Learned estimates of DFT results for materials that may not exist:

crystal & functional & remark & estimated Tauc gap [eV] \\
\hline
amorphous Si0.58Sr0.29Ge0.13O1.71 & ML-r2SCAN with HSE06's shift & a learned potential made the glass; this method failed a lab check & 5.7 \\
amorphous Ta49Al26Hf25 oxide & ML-r2SCAN with HSE06's shift & a learned potential made the glass; this method failed a lab check & 4.9 \\
amorphous As0.4Sb0.24Te0.18S0.18 & ML-r2SCAN with HSE06's shift & a learned potential made the glass; this method failed a lab check & 0.7 \\
amorphous Ge0.32As0.25S0.43 & ML-r2SCAN with HSE06's shift & a learned potential made the glass; this method failed a lab check & 1.3 \\
amorphous Co92Hf8 oxynitride with 8% N & ML-r2SCAN with HSE06's shift & a learned potential made the glass; this method failed a lab check & 3.6 \\
amorphous As0.36Sb0.19S0.45 & ML-r2SCAN with HSE06's shift & a learned potential made the glass; this method failed a lab check & 1.4 \\
amorphous Zr0.38La0.26Hf0.25Al0.11O1.815 & ML-r2SCAN with HSE06's shift & a learned potential made the glass; this method failed a lab check & 5.3 \\
amorphous B0.57Ta0.36Ge0.04P0.03O1.91 & ML-r2SCAN with HSE06's shift & a learned potential made the glass; this method failed a lab check & 5.1 \\
amorphous Ge0.16Sb0.54Se0.3 & ML-r2SCAN with HSE06's shift & a learned potential made the glass; this method failed a lab check & 0.3 \\
amorphous Ta0.4Hf0.4Zr0.12Si0.08O2.2 & ML-r2SCAN with HSE06's shift & a learned potential made the glass; this method failed a lab check & 4.9 \\
amorphous Si40Sn21In39 & ML-r2SCAN with HSE06's shift & a learned potential made the glass; this method failed a lab check & 0.5 \\
amorphous Zr0.52Ta0.4La0.08O2.16 & ML-r2SCAN with HSE06's shift & a learned potential made the glass; this method failed a lab check & 4.9 \\